# Estimates from a network trained on simulations

ML-r2SCAN run on Sc2AuZnTe [P4/mmm, tetragonal] finished: bulk modulus (K) = 82 GPa